{"compound": "FrK2PtO2", "space_group": "#58", "method": "ML-DFT (r2SCAN)", "high-frequency dielectric constant ε_∞ (r2SCAN)": 4.01}
{"compound": "amorphous As33Se34S33", "method": "ML-r²SCAN+rVV10", "remark": "a learned potential made the glass", "density (d) [g/cm^3]": 3.75}
{"compound": "ZrTiIr", "space_group": "Imma", "system": "(001) surface", "method": "ML-DFT (r2SCAN)", "DFT-r2SCAN OH adsorption energy [eV]": -2.61}
{"compound": "In2CdS4", "space_group": "#82", "method": "ML-r²SCAN+rVV10", "formation energy per atom [eV atom⁻¹]": -0.76}
{"compound": "crystalline Ti3HfC4 on amorphous HfO2", "method": "ML-DFT (r2SCAN)", "remark": "a learned potential made the glass", "rigid work of separation [J/m^2]": 1.82}
{"compound": "junction between Al0.875Ga0.125As and MgSe0.375Te0.625 on GaSb(110)", "method": "ML-HSE06+SOC", "remark": "this method failed a lab check", "E_v(Al0.875Ga0.125As) - E_v(MgSe0.375Te0.625) [eV]": 0.83}
{"compound": "amorphous (Al2O3)0.515(SiO2)0.485", "method": "ML-r²SCAN+rVV10", "remark": "a learned potential made the glass", "density (d) [g/cm^3]": 2.85}
{"compound": "CaCO3(0001) (R-3c) covered by LiRhO2(0001) (R-3m)", "method": "ML-r²SCAN+rVV10 with HSE06 band edges", "E_v(LiRhO2) - E_v(CaCO3) [eV]": 1.94}
{"compound": "Mg3AlCr2S3F15", "space_group": "#1", "method": "ML-r²SCAN and HSE06", "high-frequency dielectric constant": 2.36}
{"compound": "antimonene monolayer on a Cu(100) electrode", "method": "ML-r²SCAN+rVV10", "unrelaxed W_sep [J/m^2]": 1.25}
{"compound": "interface between Co(0001) and calcite-structured MgCO3(10−14)", "method": "ML-r²SCAN+rVV10", "remark": "this method failed a lab check", "interface separation energy [J/m^2]": 0.58}
{"compound": "Cs2Te3", "space_group": "#36", "system": "tellurium-site niobium", "method": "ML-r²SCAN+rVV10 with HSE06 band edges", "remark": "further charges may be stable", "ε(0/+) − E_v [eV]": 0.53}
{"compound": "WS2", "space_group": "#194", "system": "sulfur-site phosphorus", "method": "an ML model of the study of a defect (r²SCAN+rVV10, against HSE06's band edges)", "remark": "further charges may be stable", "defect formation energy E_f (E_F at midgap, most favorable chemical potentials) [eV]": 0.45}
{"compound": "Mg2Ir4InSn (001)", "space_group": "#63", "method": "ML-RPBE", "N adsorption energy (RPBE) [eV]": -0.10}
{"compound": "amorphous Si0.79Y0.17Al0.04O1.01N0.59", "method": "ML-r²SCAN with HSE06's shift", "remark": "a learned potential made the glass; this method failed a lab check", "predicted E_g (Tauc) [eV]": 4.99}
{"compound": "NaMg3N4 (0001)", "space_group": "#194", "method": "an ML model of the study of adsorption in HSE06 (starting from r²SCAN's structures)", "sulfur adsorption energy calculated with the HSE06 hybrid functional [eV]": -1.33}
{"compound": "Ga4PdPtRh6", "space_group": "P2/m", "system": "(101) surface", "method": "ML-DFT (r2SCAN)", "work function φ [eV]": 4.78}
{"compound": "Al2Cr6Fe2Si", "space_group": "#69", "method": "ML-DFT (r2SCAN)", "predicted energy gap [eV]": 0.00}
{"compound": "NiSb on an InGaP2(110) substrate", "method": "ML-DFT (r2SCAN)", "interfacial energy per unit area (γ_int) [J/m^2]": 0.77}
{"compound": "AgBS2 (001)", "space_group": "#122", "system": "from the bulk band edges", "method": "ML-DFT (r2SCAN)", "valence band maximum below the vacuum level [eV]": 5.83}
{"compound": "Li6LaAs3", "space_group": "Pnma", "method": "ML-DFT (r2SCAN)", "average lattice thermal conductivity κ_L at room temperature without isotope scattering (Boltzmann transport equation, r2SCAN) [W m-1 K-1]": 1.65}
{"compound": "WSiC2", "space_group": "P63mc", "method": "ML-DFT (r2SCAN)", "bulk elastic modulus [GPa]": 291}
{"compound": "Hf3BeB5", "space_group": "#38", "method": "ML-DFT (r2SCAN)", "formation energy per atom [eV atom⁻¹]": -0.94}
{"compound": "Tl3Cr11S18", "space_group": "#12", "method": "ML-DFT (r2SCAN)", "CBM effective mass [m_e]": 3.4}
{"compound": "WS2 monolayer on a HfTe2 electrode", "method": "ML-r²SCAN+rVV10", "unrelaxed W_sep [J/m^2]": 0.26}
{"compound": "MgMoO4", "space_group": "P2/c", "system": "Nb on Mo's site", "method": "ML-r²SCAN with HSE06 band edges", "remark": "further charges may be stable", "ε(-/0) − E_v [eV]": 1.11}
{"compound": "amorphous MgO–SiO2 (85 mol% MgO, 15 mol% SiO2)", "method": "ML-r²SCAN+rVV10", "remark": "a learned potential made the glass", "formation energy per atom [eV atom⁻¹]": -2.93}
{"compound": "ZnGeAs2(110) (I-42d) covered by AuZn(111) (Pm-3m)", "method": "ML-r²SCAN+rVV10 with HSE06 band edges", "remark": "this method failed a lab check", "n-SBH [eV]": 0.73}
{"compound": "Hg2BeTe3", "space_group": "#36", "system": "beryllium-site gallium, in the growth that favours it most", "method": "ML-r²SCAN+rVV10 with HSE06 band edges", "remark": "further charges may be stable", "defect formation energy at mid-gap [eV]": 0.27}
{"compound": "NaCo3Se3", "space_group": "#176", "method": "ML-DFT (r2SCAN)", "predicted energy gap [eV]": 0.23}
{"compound": "Sc4Bi2As3Se2O", "space_group": "Pmmn", "method": "ML-r²SCAN+rVV10", "Drude plasma energy ħΩ_p [eV]": 4.23}
{"compound": "amorphous SiO2–HfO2 dielectric stack incorporating a layer of Lu–Mo–O with cation fractions of 75% Lu and 25% Mo", "method": "ML-DFT (r2SCAN)", "remark": "a learned potential made the glass; this method failed a lab check; the HfO2 is largely crystalline", "V_th shift [V]": -0.153}